Estimated by a model fitted to DFT

| compound | theory | remark | work of separation [J/m²] |
|---|---|---|---|
| Fm-3m DyH2(111) on I4/mmm Bi2O2Se(112) | estimated r2SCAN+rVV10 | this method failed a lab check: work of separation | 1.6 |
| Ca (001) bonded to Ti<sub>2</sub>N (110) | estimated r2SCAN+rVV10 | this method has passed no lab check, and failed one on pairs that react | 1.8 |